# Machine-learning estimates for possibly hypothetical materials (not calculations)

According to ML-r²SCAN, amorphous As66Mg28Ti6 oxynitride with 17% N (remark: a learned potential made the glass) has a ΔE_form of -2.0 eV/atom. According to ML-r²SCAN, amorphous Si31.1La5Sr2.3O40.6N20.9 (remark: a learned potential made the glass) has a ΔE_form of -2.3 eV/atom. According to ML-r²SCAN, amorphous Si28.6Al10.6O36.5N24.3 (remark: a learned potential made the glass) has a ΔE_form of -2.1 eV/atom. At the ML-r²SCAN level, amorphous Sb84La12Ba4 oxynitride with 26% N (remark: a learned potential made the glass) shows a ΔE_form of -1.6 eV/atom. According to ML-r²SCAN, amorphous Sc20.2Si16.5O63.3 (remark: a learned potential made the glass) has a ΔE_form of -3.3 eV/atom. At the ML-r2SCAN+D3 level, amorphous germanium-arsenic-selenium (6 at.% Ge, 49 at.% As and 45 at.% Se) (remark: a learned potential made the glass) shows a ΔE_form of 0.0 eV/atom. According to ML-r²SCAN, amorphous Si18.6Ta7.6La7O66.8 (remark: a learned potential made the glass) has a ΔE_form of -3.1 eV/atom. At the ML-r2SCAN+D3 level, amorphous As19Ge11Te63Se7 (remark: a learned potential made the glass) shows a ΔE_form of 0.1 eV/atom. At the ML-r2SCAN+D3 level, amorphous Si18As13Te69 (remark: a learned potential made the glass) shows a ΔE_form of 0.1 eV/atom. According to ML-r²SCAN, amorphous Si32Ti3.7Y1.1O43.6N19.6 (remark: a learned potential made the glass) has a ΔE_form of -2.3 eV/atom. According to ML-r²SCAN, amorphous Al61Mg20Si19 oxide (remark: a learned potential made the glass) has a ΔE_form of -3.0 eV/atom. At the ML-r²SCAN level, amorphous Si76Y20Al4 oxide (remark: a learned potential made the glass) shows a ΔE_form of -3.1 eV/atom. According to ML-r2SCAN+D3, amorphous gallium-germanium-sulfur (18 at.% Ga, 17 at.% Ge and 65 at.% S) (remark: a learned potential made the glass) has a ΔE_form of -0.4 eV/atom. According to ML-r2SCAN+D3, amorphous Si10Se90 (remark: a learned potential made the glass) has a ΔE_form of -0.1 eV/atom. According to ML-r²SCAN, amorphous Si25.9La4.8Ta3.8O59.6N5.9 (remark: a learned potential made the glass) has a ΔE_form of -2.8 eV/atom. According to ML-r²SCAN, amorphous Si50La50 oxynitride with 32% N (remark: a learned potential made the glass) has a ΔE_form of -2.7 eV/atom. According to ML-r2SCAN+D3, amorphous germanium-tellurium-selenium (31 at.% Ge, 58 at.% Te and 11 at.% Se) (remark: a learned potential made the glass) has a ΔE_form of 0.0 eV/atom. At the ML-r²SCAN level, amorphous Si47Sc42Al11 oxide (remark: a learned potential made the glass) shows a ΔE_form of -3.2 eV/atom. At the ML-r²SCAN level, amorphous Al22.6Ge14.9Ti2.8O40.6N19.1 (remark: a learned potential made the glass) shows a ΔE_form of -2.1 eV/atom. At the ML-r²SCAN level, amorphous Mg18.7Si15.4Al6.5O59.3 (remark: a learned potential made the glass) shows a ΔE_form of -3.0 eV/atom. According to ML-r²SCAN, amorphous Si18.7Sr18.3Mg3.7O59.3 (remark: a learned potential made the glass) has a ΔE_form of -3.1 eV/atom. At the ML-r2SCAN+D3 level, amorphous Ge28Al19Se53 (remark: a learned potential made the glass) shows a ΔE_form of -0.5 eV/atom. At the ML-r²SCAN level, amorphous Al23.1Sr10.7Ta6O60.2 (remark: a learned potential made the glass) shows a ΔE_form of -3.2 eV/atom. At the ML-r2SCAN+D3 level, amorphous arsenic-tellurium-selenium (46 at.% As, 35 at.% Te and 19 at.% Se) (remark: a learned potential made the glass) shows a ΔE_form of 0.1 eV/atom.